Estimated by a model fitted to DFT

yttrium dodecaboride (110) on top of ScNiBi (110) by surrogate r2SCAN+rVV10 (remark: this method failed a lab check: work of separation) => ideal work of separation (W_sep) 2.7 J/m2
ZrRu (110) on top of PrPt2 (110) by surrogate r2SCAN+rVV10 => ideal work of separation (W_sep) 3.6 J/m2